formula, space group, method, remark, result
tetragonal Y3GeN, P4/mbm, ML-r²SCAN, -, formation energy -1.16 eV per atom
film of hexagonal PdTe(0001) on cubic LiCl(100), -, ML-r2SCAN+rVV10, this method failed a lab check, work of separation 0.28 J/m²
orthorhombic NiSm2MgO5, Immm, ML-HSE, 4f levels left out, estimated band gap 3.24 eV
orthorhombic PdAsSe, Pca2_1, ML-r²SCAN, -, phonon-limited resistivity at 300 K 52 μΩ cm